formula; symmetry; case; functional; remark; result
a-(HfO2)0.754(MgO)0.136(Y2O3)0.047(SiO2)0.063; -; -; ML-r2SCAN+rVV10; a learned potential made the glass; E 140 GPa
a-Lu91H9 (at.%, 2.163 g/cm3); -; -; ML-r2SCAN+rVV10; a learned potential made the glass; energy of formation -0.01 eV per atom
K2MnIrO6; Fm-3m, no. 225; -; ML-r2SCAN+U; without LO-TO splitting; ω_max(Γ) 712 1/cm
Ca2GaNbO6; I4/m, no. 87; Fe incorporated on the Nb sublattice (FeNb); ML-r2SCAN with HSE06 band edges; further charges may be stable; transition level ε(0/-) measured from the VBM 1.94 eV
Ta6O13(TeO3)2; P6_3/m, no. 176; W incorporated on the Ta sublattice (WTa), at the allowed chemical potentials that minimize its formation energy; ML-r2SCAN+rVV10 with HSE06 band edges; further charges may be stable; defect formation energy at mid-gap 0.33 eV
orthorhombic zirconium molybdate; -; -; ML-r2SCAN+rVV10; -; effective hole mass 4.5 m_0
Pb (110) [Fm-3m]/Sr2NI (0001) [R-3m]; -; -; ML-r2SCAN+rVV10 with HSE06 band edges; this method failed a lab check; n-type barrier height 0.72 eV
CaZnGe; P6_3/mmc, no. 194; neutral Ca-site vacancy (VCa), Ca-rich; ML-r2SCAN; -; E_form 2.65 eV